ML-DFT (r2SCAN) predicts that Ta2Co/AlGaSb2 (001) has an interface energy of 0.82 J/m².
ML-DFT (r2SCAN) predicts that VNi2Ga/Si (111) has an interface energy of -0.16 J/m².
an ML model of a dielectric-dependent hybrid with spin–orbit coupling predicts that a LaInO3/CaSnO3 heterostructure, (001) orientation, at the in-plane lattice constant of La0.5Bi0.5ScO3 (remark: this method failed a lab check) has an electron barrier from the first layer into the second of -1.18 eV.
ML-DFT-PBEsol gives Pu2NpAg9O3 in Cm a bulk modulus of 105 GPa.